Surrogate-model predictions

Crystal & Functional & Remark & Work of separation [J/m²] \\
\hline
Y (0001) bonded to TiC (110) & ML-predicted r2SCAN+rVV10 & this method has passed no lab check, and failed one on pairs that react & 4.27 \\
Ni$_3$N (0001) (P6$_3$22)/Cs (111) (Im$\bar{3}$m) interface & ML-predicted r2SCAN+rVV10 & - & 1.27 \\
Rb$_2$Se$_3$ (110) (Cmc2$_1$)/BaF$_2$ (111) (Fm$\bar{3}$m) interface & ML-predicted r2SCAN+rVV10 & - & 0.27 \\
Ca$_3$SnO (110) (Pm$\bar{3}$m)/AlF$_3$ (01$\bar{1}$2) (R$\bar{3}$c) interface & ML-predicted r2SCAN+rVV10 & - & 0.61 \\
BP (110) (F$\bar{4}$3m)/BaSiN$_2$ (010) (Cmce) interface & ML-predicted r2SCAN+rVV10 & - & 0.68 \\
Cu (110) (Fm$\bar{3}$m)/CuBS$_2$ (103) (I$\bar{4}$2d) interface & ML-predicted r2SCAN+rVV10 & this method failed a lab check: work of separation & 1.53 \\
SrMnO$_3$ (111) (Pm$\bar{3}$m)/BeO (0001)A (P6$_3$mc) interface & ML-predicted r2SCAN+rVV10 & - & 2.37 \\
Pd$_2$B (010) (Pnnm)/LuPd (110) (Pm$\bar{3}$m) interface & ML-predicted r2SCAN+rVV10 & - & 2.81 \\
Ni (111) (Fm$\bar{3}$m)/TaB$_2$ (10$\bar{1}$2) (P6/mmm) interface & ML-predicted r2SCAN+rVV10 & - & 4.1 \\
Pd$_{16}$S$_7$ (110) (I$\bar{4}$3m)/InGaSb$_2$ (112) (P$\bar{4}$m2) [zincblende (110)] interface & ML-predicted r2SCAN+rVV10 & this method failed a lab check: work of separation & 1.87 \\
I4/mmm Pt2Si(101) on P4/mbm YB4(100) & ML-predicted r2SCAN+rVV10 & - & 2.92 \\
LaS (100) (Fm$\bar{3}$m)/SrSi$_6$N$_8$ (100) (Imm2) interface & ML-predicted r2SCAN+rVV10 & this method failed a lab check: work of separation & 1.79 \\